Estimates from a network trained on simulations for materials that may not exist:

At the ML-r2SCAN level, the Hf-Ni-Zn compound HfNiZn5 in #123 shows a solar-weighted absorptance of an optically thick sample of 40 %.
At the ML-r2SCAN level, the Ba-Ca-Y-Ag compound BaCa4YAg4 in #1 shows a solar-weighted absorptance of an optically thick sample of 33 %.
According to ML-r2SCAN, the Hf-Sn-Zn compound Hf2Sn7Zn2 in #44 has a solar-weighted absorptance of an optically thick sample of 32 %.
At the ML-r²SCAN+rVV10 level, the Sr-Ag-Bi compound SrAgBi2 in #129 shows a solar-weighted absorptance of an optically thick sample of 38 %.
At the ML-r2SCAN level, Ir5Sc2GeSi2 in #127 shows a solar-weighted absorptance of an optically thick sample of 46 %.
At the ML-r2SCAN level, La3Cu4P4Cd2 in #139 shows a solar-weighted absorptance of an optically thick sample of 54 %.
At the ML-r2SCAN level, the Ca-Pt-Tl-Zn compound Ca2Pt3TlZn4 in #115 shows a solar-weighted absorptance of an optically thick sample of 32 %.
At the ML-r2SCAN level, SnTiAs in P4/nmm shows a solar-weighted absorptance of an optically thick sample of 45 %.
According to ML-r2SCAN, Rh6Sn4Ni2Fe3Mn in #25 has a solar-weighted absorptance of an optically thick sample of 44 %.
According to ML-r2SCAN, the W-Mn-Ir compound WMnIr2 in #123 has a solar-weighted absorptance of an optically thick sample of 38 %.
At the ML-r2SCAN level, the Ba-Cu-Au compound Ba2CuAu2 in #71 shows a solar-weighted absorptance of an optically thick sample of 44 %.
According to ML-r2SCAN, thorium iron phosphide (Th5Fe19P12) in #8 has a solar-weighted absorptance of an optically thick sample of 47 %.
At the ML-r2SCAN level, the Ga-Cu-In compound GaCu3In2 in #65 shows a solar-weighted absorptance of an optically thick sample of 22 %.
According to ML-r2SCAN, Fe3SiGe in R-3m has a solar-weighted absorptance of an optically thick sample of 44 %.
At the ML-r2SCAN level, the Ti-Ni-Sc compound TiNi2Sc9 in #141 shows a solar-weighted absorptance of an optically thick sample of 45 %.
At the ML-r²SCAN+rVV10 level, gallium telluride (Ga3Te2) in #156 shows a solar-weighted absorptance of an optically thick sample of 53 %.
According to ML-r2SCAN, BiCu2Ti3Ta4Mg12 in #174 has a solar-weighted absorptance of an optically thick sample of 38 %.
At the ML-r2SCAN level, Mg3In in Pmmn shows a solar-weighted absorptance of an optically thick sample of 18 %.
At the ML-r2SCAN level, HfZr3In4Au24 in C2/m shows a solar-weighted absorptance of an optically thick sample of 34 %.
At the ML-r2SCAN level, the Zr-Zn-Al compound Zr2Zn2Al in #43 shows a solar-weighted absorptance of an optically thick sample of 45 %.
At the ML-r2SCAN level, the Y-Ca-Zn compound YCa2Zn2 in #127 shows a solar-weighted absorptance of an optically thick sample of 34 %.
According to ML-r2SCAN, the Y-Rh-Pt-Mg compound Y2RhPtMg4 in #38 has a solar-weighted absorptance of an optically thick sample of 37 %.
According to ML-r2SCAN, U5Ir9Pt6 in P-3m1 has a solar-weighted absorptance of an optically thick sample of 38 %.
At the ML-r2SCAN level, the Zn-In-Ga compound Zn2In2Ga in #127 shows a solar-weighted absorptance of an optically thick sample of 10 %.